Estimates, from a fitted model

# ML-estimated room-temperature thermal conductivity [W/(m K)]; ML-estimated Debye temperature [K]; ML-estimated volume modulus [gigapascals]; ML-estimated volume per atom [Å³/atom]
Er2P | 10.2, 280, 81, 23.5
NaGa0.02Yb0.98Se2 | 1.71, 220, 46.9, 24.6
Ga4Co11P4Br16 | 1.81, 190, 23.9, 23.2
Ge3CdS7 | 1.65, 240, 27.7, 23.7
hexagonal ordered K3P0.5Sb0.5 (P63/mmc) | 1.02, 190, 14.8, 38.6
Sr0.2Ca0.8H2O2 | 7.7, 390, 33.8, 11.05
Co2O | 18.6, 360, 163, 10.38
CeCd2Sn2As5 | 1.46, 220, 63, 25.3